Surrogate-model predictions

Q: What does ML-estimated HSE06 give for Li at an interstitial site complexed with a Lu substitutional on Hf in ferroelectric orthorhombic hafnium(IV) oxide?
A: The pairing energy (Lu_{Hf}⁻ + Li_{i}⁺ → (Lu_{Hf}–Li_{i})⁰, energy cost of separating the pair) is 0.28 eV.